Estimates for ideal, clean interfaces

Q: What does estimated r²SCAN+rVV10 give for TaSb2 (001) on a SrUO4 (01-12) substrate (remark: this method failed a lab check: work of separation)?
A: The work of separation is 2.53 J/m².

Q: What does estimated r²SCAN+rVV10 give for P63mc MoN(10-11) on Fm-3m Xe(111) (remark: this method failed a lab check: work of separation)?
A: The work of separation is 0.43 J/m².

Q: What does estimated r²SCAN+rVV10 give for TiAl3 (101) on a CoPt (100) substrate?
A: The work of separation is 4.35 J/m².

Task: estimate the estimated r²SCAN+rVV10 result for Fm-3m Al(100) on Pm-3m VRh3(111).
Answer: work of separation 4.28 J/m²

Task: estimate the estimated r²SCAN+rVV10 result for I4/m Ti4O5(001) on Pm-3m HfRu(110).
Answer: work of separation 2.81 J/m²

Q: What does estimated r²SCAN+rVV10 give for MnAs (10-10) on a MgI2 (0001) substrate (remark: this method failed a lab check: work of separation)?
A: The work of separation is 0.19 J/m².

Q: What does estimated r²SCAN+rVV10 give for Si3Ge (110) [diamond structure (100)] on a BeS (100) substrate?
A: The work of separation is 0.98 J/m².

Task: estimate the estimated r²SCAN+rVV10 result for Sb (0001) on a Rb2TeCl6 (111) substrate (remark: this method failed a lab check: work of separation).
Answer: work of separation 0.24 J/m²

Q: What does estimated r²SCAN+rVV10 give for Pmmn Cu3Sn(001) on R-3m KYS2(10-14) (remark: this method failed a lab check: work of separation)?
A: The work of separation is 0.64 J/m².

Task: estimate the estimated r²SCAN+rVV10 result for NiSi2 (111) on a CrB (111) substrate.
Answer: work of separation 2.94 J/m²

Task: estimate the estimated r²SCAN+rVV10 result for I41md NbAs(101) on P63/mmc Be(0001).
Answer: work of separation 2.65 J/m²

Task: estimate the estimated r²SCAN+rVV10 result for P4/mmm Sr2Nb5O9(001) on P21/c As2Se3(010) (remark: this method failed a lab check: work of separation).
Answer: work of separation 0.92 J/m²

Task: estimate the estimated r²SCAN+rVV10 result for Y5Ge3 (10-10) on a PbBrF (001) substrate (remark: this method failed a lab check: work of separation).
Answer: work of separation 1.46 J/m²

Task: estimate the estimated r²SCAN+rVV10 result for P6/mmm MgB2(10-11) on Pm-3m MgPd(111).
Answer: work of separation 2.48 J/m²

Q: What does estimated r²SCAN+rVV10 give for P4/mmm CoPt(100) on P-3m1 MgCl2(0001) (remark: this method failed a lab check: work of separation)?
A: The work of separation is 0.4 J/m².

Q: What does estimated r²SCAN+rVV10 give for CoSi (110) on a CaF2 (110) substrate (remark: this method failed a lab check: work of separation)?
A: The work of separation is 0.52 J/m².